| formula | theory | free energy of segregation to grain boundaries [eV] |
|---|---|---|
| As in Cu at 650 K | ML-DFT (r2SCAN) | -0.6 |
| Mg solute in Pt at 750 K | ML-DFT (r2SCAN) | 0.0 |
| Se in Ti at 700 K | ML-DFT (r2SCAN) | -0.6 |
| Ga solute in Pd at 850 K | ML-DFT (r2SCAN) | -0.2 |